Estimates for ideal, clean interfaces

P-31m PbSb2O6(10-12) on P42/nmc HfO2(100) / ML-predicted r2SCAN+rVV10 / ideal work of separation (W_sep): 2.1 J/m2
HfSi₂(021) [Cmcm] deposited on LaZn(110) [Pm3̄m] / ML-predicted r2SCAN+rVV10 / ideal work of separation (W_sep): 2.63 J/m2
P41212 SiO2(100) on F-43m GaSb(110) / ML-predicted r2SCAN+rVV10 / ideal work of separation (W_sep): 1.58 J/m2
Re(101̄0) [P6₃/mmc] deposited on KNdS₂(101̄4) [R3̄m] / ML-predicted r2SCAN+rVV10 (remark: this method failed a lab check: work of separation) / ideal work of separation (W_sep): 1.66 J/m2